crystal & theory & remark & electron barrier from the first layer into the second [eV] \\
\hline
NaNbO$_3$/SrZrO$_3$ heterostructure, coherently strained to (001)-oriented BaTiO$_3$ & an ML model of a dielectric-dependent hybrid + SOC & this method failed a lab check & 2.19 \\
BaTi$_{0.75}$Sn$_{0.25}$O$_3$/YScO$_3$ heterostructure, coherently strained to (001)-oriented BaSn$_{0.25}$Ti$_{0.75}$O$_3$ & an ML model of a dielectric-dependent hybrid + SOC & this method failed a lab check & 3.08 \\
β-Al1.5In0.5O3/β-Ga2O3 on β-Al1.5Ga0.5O3(−201) & an ML model of a dielectric-dependent hybrid + SOC & this method failed a lab check & -0.91 \\
NaSbO$_3$/KTaO$_3$ heterostructure, coherently strained to (001)-oriented PrScO$_3$ & an ML model of a dielectric-dependent hybrid + SOC & this method failed a lab check & 1.33 \\
β-In$_{0.5}$Al$_{1.5}$O$_3$/β-Al$_{0.5}$In$_{0.25}$Ga$_{1.25}$O$_3$ heterostructure, coherently strained to (001)-oriented β-Al$_{0.5}$Ga$_{1.5}$O$_3$ & an ML model of a dielectric-dependent hybrid + SOC & this method failed a lab check & -0.59 \\
β-In$_{0.5}$Al$_{0.5}$GaO$_3$/β-Al$_{0.25}$In$_{0.25}$Ga$_{1.5}$O$_3$ heterostructure, coherently strained to ($\bar{2}$01)-oriented β-AlIn$_{0.25}$Ga$_{0.75}$O$_3$ & an ML model of a dielectric-dependent hybrid + SOC & this method failed a lab check & 0.02 \\
SrHfO3/LaAl0.25Sc0.75O3 on Ba0.5Ca0.5SnO3(001) & an ML model of a dielectric-dependent hybrid + SOC & this method failed a lab check & 0.38 \\
Ca$_{0.5}$Ba$_{0.5}$HfO$_3$/SrSnO$_3$ heterostructure, coherently strained to (001)-oriented Ba$_{0.5}$Pb$_{0.5}$TiO$_3$ & an ML model of a dielectric-dependent hybrid + SOC & this method failed a lab check & -1.79 \\
Ba$_{0.5}$Ca$_{0.5}$Hf$_{0.25}$Sn$_{0.75}$O$_3$/LaLuO$_3$ heterostructure, coherently strained to (001)-oriented NdGaO$_3$ & an ML model of a dielectric-dependent hybrid + SOC & this method failed a lab check & 2.39 \\
Sr$_{0.5}$Ba$_{0.5}$TiO$_3$/PbTi$_{0.75}$Sn$_{0.25}$O$_3$ heterostructure, coherently strained to (001)-oriented Ba$_{0.5}$Pb$_{0.5}$Hf$_{0.75}$Sn$_{0.25}$O$_3$ & an ML model of a dielectric-dependent hybrid + SOC & this method failed a lab check & -0.08 \\
BaHf0.25Sn0.75O3/SrZr0.75Sn0.25O3 on NdScO3(001) & an ML model of a dielectric-dependent hybrid + SOC & this method failed a lab check & 1.56 \\
β-Al0.5Ga1.5O3/β-Al1.25Ga0.75O3 on β-Ga2O3(001) & an ML model of a dielectric-dependent hybrid + SOC & this method failed a lab check & 0.72 \\
Y0.5Bi0.5ScO3/LaAl0.5Sc0.5O3 on Sr0.5Pb0.5TiO3(001) & an ML model of a dielectric-dependent hybrid + SOC & this method failed a lab check & 1.15 \\
β-Al$_{0.25}$In$_{0.5}$Ga$_{1.25}$O$_3$/β-Al$_{0.75}$In$_{0.5}$Ga$_{0.75}$O$_3$ heterostructure, coherently strained to (001)-oriented β-Al$_{0.5}$In$_{0.5}$GaO$_3$ & an ML model of a dielectric-dependent hybrid + SOC & this method failed a lab check & 0.23 \\
LaGaO$_3$/BiGaO$_3$ heterostructure, coherently strained to (001)-oriented SrTiO$_3$ & an ML model of a dielectric-dependent hybrid + SOC & this method failed a lab check & -1.50 \\
NaNb0.75Sb0.25O3/LaAl0.5Sc0.5O3 on KTaO3(001) & an ML model of a dielectric-dependent hybrid + SOC & this method failed a lab check & 2.94 \\